Surrogate-model predictions

## 3C-SiC, diffusion of Si-site Bi via Si vacancies, q=-2
ML-estimated r2SCAN meta-GGA results
migration barrier: 3.69 eV

## cubic ZnS, Zr–Ag complex (Zr_Zn–Ag_Zn)
ML-estimated HSE06 hybrid DFT results
binding energy E_b (Ag_Zn′ + Zr_Zn^{••} -> (Ag_Zn–Zr_Zn)^{•}, positive = bound): 0.9 eV

## wurtzite ZnO, interstitial C (C_i) diffusion, q=0
ML-HSE06 hybrid DFT results
migration barrier: 1.63 eV

## m-ZrO2, Si–Ge complex (Si_O–Ge_Zr)
ML-estimated HSE06 hybrid DFT results
binding energy E_b (Ge_Zr^{×} + Si_O^{••••} -> (Ge_Zr–Si_O)^{••••}, positive = bound): 2.69 eV

## Ge (space group Fd-3m), vanadium migration by the interstitial mechanism, diamond-cubic, charge 0
ML-predicted r2SCAN meta-GGA results
migration barrier: 0.96 eV

## sapphire (Al2O3), C–Y complex (C_i–Y_Al)
ML-HSE06 hybrid DFT results
binding energy E_b (Y_Al^{×} + C_i^{•} -> (Y_Al–C_i)^{•}, positive = bound): 0.35 eV

## argutite (GeO2), N–In complex (N_O–In_Ge)
ML-estimated HSE06 hybrid DFT results
remark: shallow levels aren't counted
charge-state transition level (3+/2+) referenced to the VBM: 0.75 eV

## β-Ga2O3 (space group C2/m), Na–Ge complex (Na_i–Ge_Ga)
estimated HSE06 hybrid DFT results
binding energy E_b (Ge_Ga^{•} + Na_i^{•} -> (Ge_Ga–Na_i)^{••}, positive = bound): -0.37 eV

## h-BN (space group P63/mmc), K–C complex (K_B–C_B)
ML-estimated HSE06 hybrid DFT results
binding energy E_b (C_B^{•} + K_B^{×} -> (C_B–K_B)^{•}, positive = bound): 1.47 eV

## bixbyite In2O3 (space group Ia-3), As on In's site next to S on O's site
ML-predicted HSE06 hybrid DFT results
remark: shallow levels aren't counted
charge-state transition level (6+/4+) referenced to the VBM: 0.4 eV

## ordered Hf0.5Zr0.5O2 (space group Pc), vacancy–Na complex (V_O–Na_Zr), ordered alloy structure
estimated HSE06 hybrid DFT results
binding energy E_b (Na_Zr′′′ + V_O′′ -> (Na_Zr–V_O)′′′′′, positive = bound): -0.43 eV

## tetragonal SnO, interstitial Br (Br_i) diffusion, q=+1
ML-r2SCAN meta-GGA results
migration barrier: 0.68 eV